Estimated by a model fitted to DFT

Crystal	Space group	Case	Theory	Remark	Result
α-quartz GeO2	-	1NN complex of C substituting for Ge with K substituting for Ge	surrogate HSE06	shallow levels aren't counted	transition level above valence band (-1/-2) 2.83 eV
theta-Al2O3	-	strontium in place of one aluminum atom beside substitutional manganese on the aluminum sublattice	ML-predicted HSE06	shallow levels aren't counted	+1/0 ionization level above the VBM 1.15 eV
monoclinic HfO2	-	interstitial Fe beside Ti replacing a Hf atom	ML-estimated HSE06	shallow levels aren't counted	ε(0/-1) − E_V 4 eV
4H-SiC	-	complex of Au replacing a Si atom and an O atom at an interstitial site	estimated HSE06	shallow levels aren't counted	-1/-2 ionization level above the VBM 2.16 eV
2H-AlN	-	La substituting for Al paired with a missing Al atom	ML-estimated HSE06	shallow levels aren't counted	energy of the 0/-1 transition above the valence band top 1.99 eV
fluorite CaF2	-	Mn_i-Ni_i pair	ML-HSE06	shallow levels aren't counted	ε(-1/-2) above the valence band maximum 9.34 eV
MgO	Fm-3m	S on O's site next to a vacancy of O	ML-predicted HSE06	shallow levels aren't counted	thermodynamic charge transition level (+1/0) from the valence band 3.9 eV
α-quartz SiO2	P3221	interstitial F next to interstitial vanadium (V, which isn't a vacancy)	ML-HSE06	shallow levels aren't counted	ε(−/2−) − E_v 7.61 eV
zinc-blende GaSb	F-43m	O_Sb-V_Ga complex	ML-HSE06	shallow levels aren't counted	location of ε(-1/-2) above the valence band edge 0.22 eV
zinc-blende GaP	-	complex of I on the P site and O at a P site	ML-HSE06	shallow levels aren't counted	+3/+1 level, VBM-referenced 0.56 eV
cubic BN	-	C on N's site next to interstitial Co	estimated HSE06	shallow levels aren't counted	0/-1 level, VBM-referenced 5.7 eV
monoclinic ZrO2	-	W substituting for Zr beside F substituting for O	ML-estimated HSE06	shallow levels aren't counted	transition level above valence band (+1/0) 4.5 eV
HfSiO4	I41/amd	complex of a Na_Si substitution and Ti in place of one Hf atom	ML-estimated HSE06	shallow levels aren't counted	transition level above valence band (-3/-4) 5.28 eV
orthorhombic Si2N2O	-	Na-on-Si substitution and substitutional C on the N site on neighbouring sites	estimated HSE06	shallow levels aren't counted	ε(+1/0) above the valence band maximum 1.24 eV
zinc-blende ZnSe	-	substitutional Mo on the Zn site and Ti on the Zn sublattice side by side	surrogate HSE06	shallow levels aren't counted	(+3/+2) level measured from the valence band maximum 0.45 eV
wurtzite GaN	P63mc	B_Ga-Mo_Ga complex	ML-estimated HSE06	shallow levels aren't counted	+2/+1 ionization level above the VBM 1.56 eV